Hf2Ti8Mo2N3 (space group Cm, monoclinic) was studied in ML-DFT-r2SCAN, where its net magnetic moment equals 0.000 μB per atom.
Li6WN4 (space group P42/nmc) was studied in ML-r2SCANh, where its net magnetic moment equals 0.000 μB per atom.
H3B5O9 (space group P212121, orthorhombic) was studied in ML-DFT-r2SCAN, where its net magnetic moment equals 0.000 μB per atom.
Within ML-DFT-r2SCAN, La5Y8SiTe6 (space group R3m) is found to have a net magnetic moment of 0.002 μB per atom.